Learned estimates of DFT results for materials that may not exist (not calculations)

Calculations on a ZnₓCd₁₋ₓS (x = 0.5)/In₀.₀₆₂₅Al₀.₈₇₅Ga₀.₀₆₂₅P heterostructure, coherently strained to (001)-oriented AlAs₀.₄₃₇₅P₀.₅₆₂₅ with ML-HSE06 + spin-orbit coupling (remark: this method failed a lab check) yield a VBO (first layer relative to the second layer) of -0.65 eV.
Calculations on a Si₁₋ₓGeₓ (x = 0.84375)/Ge heterostructure, coherently strained to (001)-oriented Si with ML-HSE06 + spin-orbit coupling (remark: this method failed a lab check) yield a VBO (first layer relative to the second layer) of -0.18 eV.
With ML-HSE06 + spin-orbit coupling, we obtain for a ZnS₁₋ₓTeₓ (x = 0.3125)/GaAs heterostructure, coherently strained to (001)-oriented GaP (remark: this method failed a lab check) a VBO (first layer relative to the second layer) of -0.56 eV.
Calculations on an Al₀.₃₁₂₅Ga₀.₆₈₇₅As₀.₄₃₇₅Sb₀.₅₆₂₅/In₀.₂₅Al₀.₃₇₅Ga₀.₃₇₅As₀.₀₆₂₅Sb₀.₉₃₇₅ heterostructure, coherently strained to (001)-oriented InAs with ML-HSE06 + spin-orbit coupling (remark: this method failed a lab check) yield a VBO (first layer relative to the second layer) of -0.15 eV.
Calculations on an AlP₁₋ₓSbₓ (x = 0.0625)/InₓGa₁₋ₓP (x = 0.125) heterostructure, coherently strained to (001)-oriented GaAs₀.₀₆₂₅P₀.₉₃₇₅ with ML-HSE06 + spin-orbit coupling (remark: this method failed a lab check) yield a VBO (first layer relative to the second layer) of -0.23 eV.
Calculations on a Ge/In₀.₁₂₅Al₀.₀₆₂₅Ga₀.₈₁₂₅As₀.₇₅P₀.₂₅ heterostructure, coherently strained to (001)-oriented GaAs with ML-HSE06 + spin-orbit coupling (remark: this method failed a lab check) yield a VBO (first layer relative to the second layer) of 0.67 eV.
Calculations on a GaP/In₀.₁₂₅Al₀.₆₂₅Ga₀.₂₅As₀.₃₁₂₅Sb₀.₆₈₇₅ heterostructure, coherently strained to (001)-oriented GaP with ML-HSE06 + spin-orbit coupling (remark: this method failed a lab check) yield a VBO (first layer relative to the second layer) of -1.31 eV.
Calculations on an In₀.₁₈₇₅Al₀.₁₂₅Ga₀.₆₈₇₅As₀.₉₃₇₅P₀.₀₆₂₅/GaAs heterostructure, coherently strained to (001)-oriented GaAs with ML-HSE06 + spin-orbit coupling (remark: this method failed a lab check) yield a VBO (first layer relative to the second layer) of -0.03 eV.
Calculations on In0.375Al0.625As0.1875P0.8125/Al0.625Ga0.375As0.8125Sb0.1875 on AlAs(001) with ML-HSE06 + spin-orbit coupling (remark: this method failed a lab check) yield a VBO (first layer relative to the second layer) of -0.70 eV.
With ML-HSE06 + spin-orbit coupling, we obtain for an AlₓGa₁₋ₓAs (x = 0.0625)/AlₓGa₁₋ₓAs (x = 0.3125) heterostructure, coherently strained to (001)-oriented Al₀.₃₇₅Ga₀.₆₂₅As (remark: this method failed a lab check) a VBO (first layer relative to the second layer) of 0.15 eV.
Calculations on In0.75Al0.25As0.5P0.5/InAs on InP(001) with ML-HSE06 + spin-orbit coupling (remark: this method failed a lab check) yield a VBO (first layer relative to the second layer) of -0.46 eV.
With ML-HSE06 + spin-orbit coupling, we obtain for an InAs₁₋ₓPₓ (x = 0.0625)/AlAs₁₋ₓSbₓ (x = 0.875) heterostructure, coherently strained to (001)-oriented InP (remark: this method failed a lab check) a VBO (first layer relative to the second layer) of -0.25 eV.